# Estimates from a network trained on simulations for real and hypothetical materials

ML-r²SCAN run on VRh2Fe5 (space group I4/mmm, #139) finished: plasma frequency ωp = 4.13 eV